These calculated values have been blurred a little, so none is exact

Task: estimate the approximate HSE06 result for Ta substituting for Hf beside La substituting for Hf in monoclinic HfO2.
Answer: ε(0/-1) measured down from the conduction band edge 1.09 eV